Task: estimate the ML-HSE06 hybrid DFT result for the Nb_{Si} defect in cubic FeBe4Si in F-43m (remark: further charges may be stable).
Answer: (+/0) level relative to the valence band maximum 0.48 eV

Task: estimate the ML-HSE06 hybrid DFT result for the Sm_{Na} defect in rhombohedral NaGaO2 (sodium metagallate) in R-3m (remark: further charges may be stable; 4f levels left out).
Answer: (+/0) level relative to the valence band maximum 4.89 eV

Q: What does ML-r²SCAN with HSE06 band edges give for Cl on O's site in CaMoO4 in I41/a (remark: further charges may be stable)?
A: The (+/0) level relative to the valence band maximum is 3.33 eV.

Q: What does ML-DD-RSH-CAM give for the N_{Al} defect in orthorhombic Tl2AlN3 in Imm2 (remark: further charges may be stable)?
A: The (+/0) level relative to the valence band maximum is 0.87 eV.

Q: What does ML-DD-RSH-CAM give for the B_{La} defect in lambda-lanthanum orthoborate (remark: further charges may be stable)?
A: The (+/0) level relative to the valence band maximum is 2.09 eV.

Q: What does ML-r²SCAN+rVV10 with HSE06 band edges give for the Cs_{i} defect in orthorhombic CsInBiSb3 in Pnma (remark: further charges may be stable)?
A: The (+/0) level relative to the valence band maximum is 0.64 eV.

Task: estimate the ML-r²SCAN with HSE06 band edges result for Sr on Cs's site in Cs2SrTe2 in P-421m (remark: further charges may be stable).
Answer: (+/0) level relative to the valence band maximum 2.84 eV

Q: What does ML-HSE06 hybrid DFT give for interstitial K in K2BO2(OH) in Pnma (remark: further charges may be stable)?
A: The (+/0) level relative to the valence band maximum is 5.20 eV.

Q: What does ML-r²SCAN+rVV10 with HSE06 band edges give for Ba on K's site in KCrZrS4 in Pm (remark: further charges may be stable)?
A: The (+/0) level relative to the valence band maximum is 1.93 eV.

Q: What does ML-r²SCAN with HSE06 band edges give for the C_{O} defect in hexagonal Li2O2 (dilithium peroxide) in P6_3/mmc (remark: further charges may be stable)?
A: The (+/0) level relative to the valence band maximum is 1.22 eV.

Q: What does ML-r²SCAN with HSE06 band edges give for the H_{i} defect in tetragonal SrAu2O4 in I4_1/a (remark: further charges may be stable)?
A: The (+/0) level relative to the valence band maximum is 2.30 eV.

Q: What does ML-r²SCAN with HSE06 band edges give for the Mn_{Sc} defect in cubic Sc2O3 (scandium(III) oxide) in Ia-3 (remark: further charges may be stable)?
A: The (+/0) level relative to the valence band maximum is 2.32 eV.

Q: What does ML-HSE06 hybrid DFT give for the Va_{Ta} defect in monoclinic SrLaMgTaO6 in P2_1 (remark: further charges may be stable)?
A: The (+/0) level relative to the valence band maximum is 1.33 eV.

Q: What does ML-r²SCAN with HSE06 band edges give for interstitial S in Cu2Si2S5 in Cmc21 (remark: further charges may be stable)?
A: The (+/0) level relative to the valence band maximum is 0.43 eV.

Task: estimate the ML-r²SCAN with HSE06 band edges result for W on Ga's site in InGaAl2N4 in I-42m (remark: further charges may be stable).
Answer: (+/0) level relative to the valence band maximum 3.16 eV

Q: What does ML-r²SCAN with HSE06 band edges give for Rb on Y's site in Rb3LaY2S6 in C2/m (remark: further charges may be stable)?
A: The (+/0) level relative to the valence band maximum is 0.59 eV.

Q: What does ML-r²SCAN+rVV10 with HSE06 band edges give for the Br_{Te} defect in rhombohedral Bi3SbTe6 in R-3m (remark: further charges may be stable)?
A: The (+/0) level relative to the valence band maximum is 0.67 eV.

Q: What does ML-r²SCAN with HSE06 band edges give for Cl on O's site in In(SeO3)(OH) in P-1 (remark: further charges may be stable)?
A: The (+/0) level relative to the valence band maximum is 3.11 eV.

Q: What does ML-r²SCAN with HSE06 band edges give for the Li_{Zn} defect in rhombohedral ZnTiO3 (zinc metatitanate) in R-3 (remark: further charges may be stable)?
A: The (+/0) level relative to the valence band maximum is 0.69 eV.

Task: estimate the ML-HSE06 hybrid DFT result for the H_{i} defect in trigonal Te3Sb2S8 in P-3m1 (remark: further charges may be stable).
Answer: (+/0) level relative to the valence band maximum 1.06 eV

Q: What does ML-r²SCAN+rVV10 with HSE06 band edges give for the As_{Al} defect in cubic ordered In0.75Al0.25As in P-43m (remark: further charges may be stable)?
A: The (+/0) level relative to the valence band maximum is 0.75 eV.

Task: estimate the ML-r²SCAN with HSE06 band edges result for the Cl_{O} defect in rhombohedral In6TeO12 in R-3 (remark: further charges may be stable).
Answer: (+/0) level relative to the valence band maximum 2.88 eV

Task: estimate the ML-r²SCAN with HSE06 band edges result for the Ge_{Cu} defect in trigonal SrCu2GeS4 in P3_121 (remark: further charges may be stable).
Answer: (+/0) level relative to the valence band maximum 1.61 eV

Q: What does ML-r²SCAN with HSE06 band edges give for the Te_{S} defect in tetragonal ZrP2S6 in P4_2/m (remark: further charges may be stable)?
A: The (+/0) level relative to the valence band maximum is 0.49 eV.

Task: estimate the ML-r²SCAN with HSE06 band edges result for the Li_{Mg} defect in cubic MgAl2O4 (magnesium aluminum oxide) in Fd-3m (remark: further charges may be stable).
Answer: (+/0) level relative to the valence band maximum 0.75 eV

Task: estimate the ML-r²SCAN+rVV10 with HSE06 band edges result for the Cr_{Mg} defect in rhombohedral MgAl2Se4 in R-3m (remark: further charges may be stable).
Answer: (+/0) level relative to the valence band maximum 0.94 eV

Q: What does ML-HSE06 hybrid DFT give for the Sb_{Sn} defect in orthorhombic ZnSnAsP in I2_12_12_1 (remark: further charges may be stable)?
A: The (+/0) level relative to the valence band maximum is 1.07 eV.

Task: estimate the ML-r²SCAN with HSE06 band edges result for the C_{O} defect in tetragonal AlTaO4 (aluminium tantalate) in I4_1md (remark: further charges may be stable).
Answer: (+/0) level relative to the valence band maximum 2.34 eV

Task: estimate the ML-DD-RSH-CAM result for the Co_{Ta} defect in rhombohedral Li8TaNb7O24 in R3 (remark: further charges may be stable).
Answer: (+/0) level relative to the valence band maximum 1.79 eV

Q: What does ML-DD-RSH-CAM give for the Va_{O} defect in triclinic Mg3TiO5 in P-1 (remark: further charges may be stable)?
A: The (+/0) level relative to the valence band maximum is 5.21 eV.

Q: What does ML-HSE06 hybrid DFT give for Sc on Tm's site in TmAgSe2 in P212121 (remark: further charges may be stable; 4f levels left out)?
A: The (+/0) level relative to the valence band maximum is 0.01 eV.

Task: estimate the ML-r²SCAN with HSE06 band edges result for the Ni_{Be} defect in cubic BeS (beryllium sulphide) in F-43m (remark: further charges may be stable).
Answer: (+/0) level relative to the valence band maximum 0.58 eV